These calculated values have been blurred a little, so none is exact.

With exchange and correlation described by approximate HSE06 + SOC, the ΔEv (MgS0.9375Se0.0625 relative to ZnSe0.8125Te0.1875) for the MgSSe (Se content 6.25%)–ZnSeTe (Te content 18.75%) heterointerface, coherently strained to (001)-oriented ZnSe is about -1.9 eV.
The acceptor level (0/-1) above Ev for Cd_Ga in wurtzite gallium(III) nitride, according to approximate r2SCAN meta-GGA, is 0.60 eV.
Approximate r2SCAN meta-GGA predicts the Arrhenius activation energy for diffusion for the Pd–vacancy pair moving on the Ag sublattice in fcc elemental silver to be about 1.5 eV.
Next is MnF2(100) with a Cu3PSe4(110) overlayer, where approximate r2SCAN+rVV10 with HSE06 band edges puts the ΔEv (Cu3PSe4 relative to MnF2) at about 2.30 eV.
The short answer is that the approximate HSE06 hybrid DFT transition level (+1/-1) below Ec for interstitial H in zinc-blende InP (F-43m) is about -0.39 eV.
For Mg_In–Hf_In in bixbyite indium(III) oxide, the approximate HSE06 hybrid DFT association energy (positive = bound) for neutral defects is about 2.27 eV.
For TaP(001) deposited on Sc4C3(100) (remark: this method failed a lab check: a barrier's change between two metals on one substrate), the approximate r2SCAN+rVV10 with HSE06 band edges Schottky barrier Φp is about 0.04 eV.
Note on VNi2Ga/InGaP2(001) (remark: this method failed its lab check): Schottky barrier Φn with approximate r2SCAN with HSE06 band edges is about 0.50 eV.
With approximate HSE06 hybrid DFT, the metastable double donor level (+2/+1) below Ec for N_O–Ga_Zn in IGZO (P2/m, an ordered alloy) is 2.92 eV.
Modelling Al on Zn's site next to Al on Zn's site in wurtzite ZnO (P63mc) with approximate HSE06 hybrid DFT, one finds that the association energy (positive = bound) for neutral defects is -0.88 eV.
Evaluating the association energy (positive = bound) for Sn_Si[0] + Zn_Si[0] → (Sn_Si–Zn_Si)[0] for Zn_Si–Sn_Si in diamond cubic silicon with approximate r2SCAN meta-GGA gives 0.5 eV.
Turning to Fe diffusing interstitially in ordered zinc-blende Si0.5Ge0.5 (q = 0, unpaired electrons: 2) (remark: The search reached its limit of time before it had tried every likely hop, so a lower path is likelier than usual), the approximate r2SCAN meta-GGA 3D migration barrier amounts to about 1.07 eV.
